ML-r2SCAN+rVV10 predicts that Sc6CoTe2 [Amm2] has a states at the Fermi level of 0.80 per eV per atom.

ML-r²SCAN gives tetragonal Mn5Co11SiGe4 [#123] a states at the Fermi level of 0.276 per eV per atom.

ML-r²SCAN gives cubic La7Al11ZnGa12Pd7 [#216] a states at the Fermi level of 0.321 per eV per atom.

ML-r²SCAN gives Ba4Mg2Sn3Ge2Mo4Rh2 [P-3m1] a states at the Fermi level of 0.412 per eV per atom.

ML-r²SCAN gives Ac2N3 [I-43d] a states at the Fermi level of 0.547 per eV per atom.

ML-r²SCAN gives tetragonal PtCu2Pd [#123] a states at the Fermi level of 0.674 per eV per atom.

ML-r²SCAN gives tetragonal LaIr2Ta2 [#139] a states at the Fermi level of 0.649 per eV per atom.

ML-r²SCAN predicts that orthorhombic Hf3Cr2Ga6 [#59] has a states at the Fermi level of 0.444 per eV per atom.

ML-r²SCAN gives trigonal Y2LiSb2 [#147] a states at the Fermi level of 0.328 per eV per atom.

ML-r²SCAN gives tetragonal La2Ni3PdSi4 [#115] a states at the Fermi level of 0.550 per eV per atom.

ML-r²SCAN predicts that Y2IrPtSi4 [Amm2] has a states at the Fermi level of 0.360 per eV per atom.

ML-r²SCAN gives Y6Pd2S [P21/c] a states at the Fermi level of 0.86 per eV per atom.

ML-r2SCAN+rVV10 gives SrIn2As [Amm2] a states at the Fermi level of 0.333 per eV per atom.

ML-r²SCAN predicts that tetragonal YTaGe [#129] has a states at the Fermi level of 0.327 per eV per atom.

ML-r2SCAN+rVV10 gives Tm4Sc9GePt3Se9 [P4/mmm] a states at the Fermi level of 0.416 per eV per atom.

ML-r²SCAN predicts that tetragonal Y2RhIn [#123] has a states at the Fermi level of 0.558 per eV per atom.

ML-r²SCAN gives orthorhombic Ti5Pt4Zn [#47] a states at the Fermi level of 0.617 per eV per atom.

ML-r²SCAN predicts that Mg3ZnSi2Bi3 [R3m] has a states at the Fermi level of 0.257 per eV per atom.

ML-r²SCAN predicts that CaAs5Mg6 [Immm] has a states at the Fermi level of 0.295 per eV per atom.

ML-r²SCAN gives La5In3Cu3S2Cl3 [Amm2] a states at the Fermi level of 0.350 per eV per atom.

ML-r²SCAN predicts that SrIrGeRh2 [P4/nmm] has a states at the Fermi level of 0.633 per eV per atom.

ML-r²SCAN gives La2MgAl2Fe [R-3m] a states at the Fermi level of 0.611 per eV per atom.

ML-r²SCAN gives tetragonal ordered LaW1.5Mo0.5Ge2 [#115] a states at the Fermi level of 0.467 per eV per atom.

ML-r²SCAN predicts that trigonal Y3Zn2Ag4 [#164] has a states at the Fermi level of 0.619 per eV per atom.

ML-r²SCAN predicts that rhombohedral Nb2Fe3Zr [#166] has a states at the Fermi level of 0.85 per eV per atom.

ML-r²SCAN predicts that La2NiSn [P21/m] has a states at the Fermi level of 0.477 per eV per atom.

ML-r²SCAN predicts that tetragonal HoMn4Al8 [#139] has a states at the Fermi level of 0.341 per eV per atom.

ML-r²SCAN gives tetragonal SrCu4Al8 [#139] a states at the Fermi level of 0.209 per eV per atom.

ML-r²SCAN gives CaRh2Cu4 [I4/mmm] a states at the Fermi level of 0.538 per eV per atom.

ML-r²SCAN predicts that W2CoNi6 [C2/m] has a states at the Fermi level of 0.78 per eV per atom.

ML-r²SCAN predicts that rhombohedral TiTa4W4Sn [#160] has a states at the Fermi level of 0.678 per eV per atom.

ML-r²SCAN gives Y3Ge4Tl4 [Immm] a states at the Fermi level of 0.388 per eV per atom.